Output of a DFT surrogate for real and hypothetical materials (not first-principles results)

[an ML model of a dielectric-dependent hybrid+SOC] Sr0.5Ca0.5Zr0.5Ti0.5O3/PbHfO3 heterojunction on LaAl0.25Y0.75O3(001) (remark: this method failed a lab check): conduction-band offset (PbHfO3 minus Sr0.5Ca0.5Zr0.5Ti0.5O3) = -0.2 eV
[an ML model of a dielectric-dependent hybrid+SOC] LaSc0.75Al0.25O3/YSc0.5Al0.5O3 heterojunction on Ba0.5Ca0.5HfO3(001) (remark: this method failed a lab check): conduction-band offset (YAl0.5Sc0.5O3 minus LaAl0.25Sc0.75O3) = 0.1 eV
[an ML model of a dielectric-dependent hybrid+SOC] LaAlO3/KTaO3 heterojunction on KNbO3(001) (remark: this method failed a lab check): conduction-band offset (KTaO3 minus LaAlO3) = -1.6 eV
[an ML model of a dielectric-dependent hybrid+SOC] LaIn0.75Al0.25O3/BiY0.5Al0.5O3 heterojunction on CaHfO3(001) (remark: this method failed a lab check): conduction-band offset (BiAl0.5Y0.5O3 minus LaAl0.25In0.75O3) = -1.5 eV